Estimated by a model fitted to DFT

Compound, Functional, Remark, Work of separation per unit area [J/m^2]
Ba5Nb4O15(0001)/Nb2O5(100) interface, estimated r²SCAN+rVV10, -, 0.65
C2/c Cu6Sn5(100) on Pnnm Pd2B(110), estimated r²SCAN+rVV10, -, 2.42
In4Se3(010)/Ag2GeS3(010) interface, estimated r²SCAN+rVV10, -, 0.3
RbN3(001)/LiAlGe(110) interface, estimated r²SCAN+rVV10, -, 0.76
P3121 IrGe4(10-10) on I4/mcm Co2B(101), estimated r²SCAN+rVV10, -, 3.26
FePd(001)/GaAs(110) interface, estimated r²SCAN+rVV10, this method failed a lab check: work of separation, 2.27
SrPd5(0001)/CoSn(0001) interface, estimated r²SCAN+rVV10, -, 3.77
Ca(100)/CaF2(111) interface, estimated r²SCAN+rVV10, this method failed a lab check: work of separation, 0.57
ScRh3(110)/Ru2Si(100) interface, estimated r²SCAN+rVV10, -, 5.05
Pt(111)/BaMg2P2(0001) interface, estimated r²SCAN+rVV10, this method failed a lab check: work of separation, 2.51
Ho(0001)/Co2B(110) interface, estimated r²SCAN+rVV10, -, 4.29
ZrTe(10-10)/Ba4Sb2O(001) interface, estimated r²SCAN+rVV10, this method failed a lab check: work of separation, 0.57